{"compound": "orthorhombic P₂Sn₂S₅", "space_group": "Cmcm", "method": "ML-DFT (r2SCAN)", "polaronic hole mass [mₑ]": 0.99}
{"compound": "orthorhombic Sr₂InAlO₅", "space_group": "Ima2", "method": "ML-DFT (r2SCAN)", "polaronic hole mass [mₑ]": 3.26}
{"compound": "orthorhombic Ga₅P₃Te₂S", "space_group": "Pmm2", "method": "ML-DFT (r2SCAN)", "polaronic hole mass [mₑ]": 0.58}
{"compound": "rhombohedral InSbO₃", "space_group": "R3m", "method": "ML-DFT (r2SCAN)", "polaronic hole mass [mₑ]": 4.4}
{"compound": "Ca2Pd3O8", "space_group": "C2/m", "method": "ML-DFT (r2SCAN)", "polaronic hole mass [mₑ]": 5.4}
{"compound": "SiOSe", "space_group": "P213", "method": "ML-DFT (r2SCAN)", "polaronic hole mass [mₑ]": 3.00}
{"compound": "orthorhombic Li₇Pr₈AgTe₁₆", "space_group": "P2₁2₁2₁", "method": "ML-r²SCAN+rVV10 and r²SCAN", "polaronic hole mass [mₑ]": 0.79}
{"compound": "monoclinic LaWN₃ (lanthanum tungsten nitride)", "space_group": "C2/c", "method": "ML-DFT (r2SCAN)", "polaronic hole mass [mₑ]": 3.05}